{"formula": "potassium barium vanadium oxide KBaVO4", "sg": "Pnma", "xc": "ML-HSE06", "predicted energy band gap [eV]": 5.60}
{"formula": "P2O5/Ta2O5-doped GeO2 glass (7.3 mol% P2O5 and 5.6 mol% Ta2O5)", "xc": "ML-r²SCAN+rVV10", "remark": "a learned potential made the glass", "Young's modulus (Y) [GPa]": 52.4}
{"formula": "F-43m ZnTe(110)/I41/a HfGeO4(112) heterostructure", "xc": "ML-r²SCAN+rVV10 with HSE06 band edges", "valence band offset of ZnTe with respect to HfGeO4 [eV]": 3.02}
{"formula": "MgScAsF2", "sg": "P63mc", "case": "(10-10) surface", "xc": "ML-r2SCAN", "γ_surf [J/m²]": 0.64}
{"formula": "Y4ZrSiNi2Ge12", "sg": "Im-3m", "xc": "ML-r2SCAN", "bulk modulus [GPa]": 98}
{"formula": "Al3Co intermetallic", "sg": "Pm-3n", "case": "(100) surface plane", "xc": "ML-r2SCAN", "work function Φ [eV]": 4.26}
{"formula": "VHg4Te4P3O24", "sg": "P63/mmc", "xc": "ML-r2SCAN", "remark": "without LO-TO splitting", "maximum zone-center phonon frequency (no LO-TO splitting) [cm⁻¹]": 1098}
{"formula": "MnAs2SnO6", "sg": "R3", "xc": "ML-r²SCAN+U and HSE06", "electronic dielectric constant": 3.71}